Estimated by a model fitted to DFT

[ML-predicted DFT-HSE06] corundum (Al2O3), Ca_Al–Na_i complex (remark: shallow levels aren't counted): E_CBM - E(2+/+) = 7.74 eV
[ML-estimated DFT-HSE06] diamond cubic Si [Fd-3m], interstitial Ni next to interstitial vanadium (V, which isn't a vacancy): pair binding energy for (Ni_i–vanadium_i)[0] formed from Ni_i[0] + vanadium_i[0] (energy cost of separating the pair) = 0.42 eV
[surrogate DFT-HSE06] 3C-CSi, P_Si–N_i complex: pair binding energy for Fermi energy at the conduction band edge (energy cost of separating the pair) = 0.99 eV
[ML-estimated DFT-HSE06] monoclinic HfO2, vanadium interstitial neighboring the vanadium interstitial: pair binding energy for neutral defects (energy cost of separating the pair) = 0.96 eV
[estimated DFT-HSE06] wurtzite AlN [P63mc], Mn on Al's site next to Mn on Al's site (remark: shallow levels aren't counted): E_CBM - E(-/2-) = 2.54 eV
[ML-predicted DFT-HSE06] α-quartz O2Si [P3221, No. 154], C_O–Fe_Si complex (remark: shallow levels aren't counted): E(-/2-) - E_VBM = 6.18 eV
[ML-estimated DFT-r2SCAN] bixbyite In2O3 [Ia-3, No. 206], W diffusing interstitially, 3+ charge state: migration barrier = 1.73 eV
[surrogate DFT-HSE06] hexagonal La2O3 [P-3m1], Se on O's site next to Sr on La's site (remark: shallow levels aren't counted): E(5+/3+) - E_VBM = 0.82 eV
[ML-estimated DFT-HSE06] wurtzite GaN [P63mc], P on N's site next to Te on N's site: pair binding energy for (P_N–Te_N)[2+] formed from P_N[0] + Te_N[2+] (energy cost of separating the pair) = 0.4 eV
[ML-predicted DFT-HSE06] m-O2Zr, Cd_Zr–Mn_Zr complex: pair binding energy for Fermi energy at the conduction band edge (energy cost of separating the pair) = -0.66 eV
[ML-predicted DFT-HSE06] beta-Ga2O3 [C2/m, No. 12], V_Ga–Li_i complex (remark: shallow levels aren't counted): E(-/2-) - E_VBM = 1.71 eV
[ML-predicted DFT-HSE06] HfZrO4 [Pc], P on O's site next to P on Zr's site, an ordered alloy (remark: shallow levels aren't counted): E(2+/0) - E_VBM = 2.59 eV